At the ML-r2SCAN level, a neutral vacancy on the N sublattice (VN) in CaTi$_{4}$SiN$_{3}$ (Pmma) (N-rich conditions) shows an E$_{form}$ of 3.90 eV.
According to ML-r2SCAN, a neutral O vacancy in LaCuOS (P4/nmm) (O-rich) has an E$_{form}$ of 6.64 eV.
According to ML-r2SCAN, a neutral vacancy on the Au sublattice (VAu) in Ti$_{4}$Mn$_{7}$ZnAu$_{4}$ (P4/mmm) (Au-rich conditions) has an E$_{form}$ of 1.92 eV.
According to ML-r2SCAN+rVV10, a neutral S vacancy in ZrSeS (P3m1) (S-rich) has an E$_{form}$ of 3.89 eV.